Surrogate-model predictions

With ML-r2SCAN+rVV10, we obtain for a holmium(10-10) [P63/mmc]/niobium diselenide (0001) [P63/mmc] junction an interfacial work of separation of 2.72 J/m2. Calculations on a tantalum(111) [Im-3m]/VNi3(101) [I4/mmm] junction with ML-r2SCAN+rVV10 yield an interfacial work of separation of 5.64 J/m2. With ML-r2SCAN+rVV10, we obtain for a Pt3Si(110) [C2/m]/bismuth selenide (0001) [R-3m] junction (remark: this method failed a lab check: work of separation) an interfacial work of separation of 0.88 J/m2. With ML-r2SCAN+rVV10, we obtain for P63/mmc WB2(0001) on I4/mmm HfH2(101) an interfacial work of separation of 3.86 J/m2. With ML-r2SCAN+rVV10, we obtain for R-3c AlF3(10-14) on F-43m TiNiSn(110) an interfacial work of separation of 0.97 J/m2. Calculations on a strontium hydride chloride (001) [P4/nmm]/SrCaGe(001) [Pnma] junction with ML-r2SCAN+rVV10 yield an interfacial work of separation of 0.35 J/m2. With ML-r2SCAN+rVV10, we obtain for a titanium monoboride (101) [Pnma]/NbPd3(001) [I4/mmm] junction an interfacial work of separation of 4.91 J/m2. Calculations on a TmTl(110) [Pm-3m]/praseodymium aluminate (11-20) [R-3c] junction with ML-r2SCAN+rVV10 (remark: this method failed a lab check: work of separation) yield an interfacial work of separation of 2.18 J/m2. With ML-r2SCAN+rVV10, we obtain for P21/m Ta2Se3(10-1) on Fm-3m PrH2(110) an interfacial work of separation of 1.2 J/m2. With ML-r2SCAN+rVV10, we obtain for a LaPt2(111) [Fd-3m]/aluminum titanate (010) [Cmcm] junction (remark: this method failed a lab check: work of separation) an interfacial work of separation of 1.51 J/m2. Calculations on an yttrium dititanate (100) [Fd-3m]/silica(01-11) [P3221] junction with ML-r2SCAN+rVV10 yield an interfacial work of separation of 2.08 J/m2. Calculations on F-43m SiC(111)B on Fm-3m PrN(100) with ML-r2SCAN+rVV10 yield an interfacial work of separation of 2.37 J/m2. With ML-r2SCAN+rVV10, we obtain for P63/mcm Nb5N6(10-10) on Pm-3m TiIr3(100) an interfacial work of separation of 4.73 J/m2. With ML-r2SCAN+rVV10, we obtain for Pm-3m FeNi3(110) on R3m GeTe(11-20) (remark: this method failed a lab check: work of separation) an interfacial work of separation of 2.63 J/m2. Calculations on Pna21 CdP2(110) on P21 HfZrO4(102) [ferroelectric hafnia (210)] with ML-r2SCAN+rVV10 yield an interfacial work of separation of 1.14 J/m2. With ML-r2SCAN+rVV10, we obtain for AgMg(110) in contact with yttrium monosilicide (111) (remark: this method has passed no lab check, and failed one on pairs that react) an interfacial work of separation of 1.63 J/m2.